Surrogate-model predictions

2H-aluminium nitride, nearest-neighbor Ti(Al)–Co(i) pair | surrogate DFT-HSE06 | binding energy (positive if they attract) (Ti_Al(-1) + Co_i(0) → Ti_Al–Co_i(-1)): 1.02 eV